Estimates from a network trained on simulations for materials that may not exist (not calculations).

[ML-r²SCAN] a-Ca0.57Zr0.26La0.12Mg0.05 (remark: a learned potential made the glass): energy of formation from the elements = 0.18 eV per atom
[ML-r²SCAN] Nb6CoF12 (R-3, No. 148) (remark: without LO-TO splitting): highest Γ-point phonon frequency = 577 cm-1
[ML-r²SCAN+rVV10] Na6PaAs3O (P213), neutral Na vacancy, Na-rich: formation enthalpy = 1.49 eV
[ML-r²SCAN, quasi-harmonic to first order] Ac6MoO12 (R-3, No. 148): αV/3 at 300 K (r2SCAN) = 9.5 ppm/K
[ML-HSE] ordered NaSr3Si0.6Sn0.4Se3 (P42/mnm, No. 136): predicted band gap Eg = 0.49 eV
[an ML model of a dielectric-dependent hybrid+SOC] β-AlIn0.25Ga0.75O3/β-Al1.5In0.5O3 on β-Ga2O3(001) (remark: this method failed a lab check): band offset CBM(β-Al1.5In0.5O3) − CBM(β-AlIn0.25Ga0.75O3) = 0.27 eV
[ML-r²SCAN] La2NiPN(101) surface (P21/m, No. 11): surface energy = 0.94 J m⁻²
[ML-r²SCAN] PtGaSn (P4/nmm, No. 129): electron-phonon resistivity at 300 K = 13.5 μΩ cm
[ML-GGA-PBEsol] Ti6ZnAs2 (P-62m, No. 189): bulk modulus B0 = 142 GPa
[ML-r²SCAN+U+rVV10] WSi2O7(010) surface (P2/c, No. 13): ionization potential = 8.52 eV
[ML-r²SCAN] LiPtZn3 (P213, No. 198): plasma energy ħω_p = 4.81 eV
[an ML model of a learned potential] amorphous Si11Se53Te36: density ρ = 4.49 g/cm³
[ML-r²SCAN+rVV10] RbTl2LaS3 (P21/m, No. 11): average electron effective mass = 0.71 m_0
[ML-r²SCAN] GdIn3O6 (P212121, No. 19): rigidity modulus = 61 GPa
[ML-r²SCAN] Ca3Pd4 (Cmcm, No. 63): plasma energy ħω_p = 3.12 eV
[ML-r²SCAN+rVV10] Cs4Rb2Mo3I18 (Fm-3m, No. 225): predicted band gap Eg = 0.04 eV
[ML-HSE06+SOC] interface of AlAs0.25P0.75 with AlP (substrate: InP(110)) (remark: this method failed a lab check): band offset VBM(AlAs0.25P0.75) − VBM(AlP) = 0.09 eV
[ML-r²SCAN+rVV10] Th5As4Se (Immm, No. 71): enthalpy of formation = -1.67 eV per atom
[ML-r²SCAN+rVV10] Bi4B2H14C7S2O7 (P-1, No. 2): hole eff. mass = 2.22 m_0
[ML-r²SCAN] ScTiPt6 (P4/mmm): rigidity modulus = 111 GPa
[ML-RPBE] YCuSiSb(102) surface (P4/nmm, No. 129): RPBE adsorption energy of S = -1.69 eV
[ML-r²SCAN] CaCu6Ge2 (C2/m, No. 12): rigidity modulus = 39.8 GPa
[ML-r²SCAN+rVV10] Hf(0001)/B-terminated NbB2(0001) interface (remark: this method failed a lab check): interface separation energy = 6.00 J m⁻²
[ML-r²SCAN] TlAg11V12F72 (C2/m, No. 12): average electron effective mass = 22.0 m_0